Surrogate-model predictions

With surrogate HSE06, we obtain for the As_Al-Y_Al complex in α-Al2O3 a binding energy for As_Al(-2) + Y_Al(0) → As_Al–Y_Al(-2) of 0.47 eV.
Calculations on the nearest-neighbour pair of Ge substituting for Si and the Ca-on-Si substitution in α-quartz SiO2 with estimated HSE06 yield a stabilization energy of the pair in Ca_Si(-1) + Ge_Si(0) → Ca_Si–Ge_Si(-1) of 0.2 eV.
Calculations on the complex formed by interstitial vanadium and Si substituting for Ga in gallium nitride with ML-HSE yield a binding energy of the complex (n-type limit, E_F = E_c, > 0 is attractive) of 0.29 eV.
Calculations on Lu on In's site next to Si on In's site in crystalline InGaZnO4, with Ga and Zn ordered in rows with ML-estimated HSE06 yield a complex binding energy with E_F at mid-gap of 0.18 eV.
Calculations on the nearest-neighbour pair of the O vacancy and B on the Hf sublattice in monoclinic HfO2 with ML-predicted HSE06 yield a complex binding energy for total charge -1 of 0.76 eV.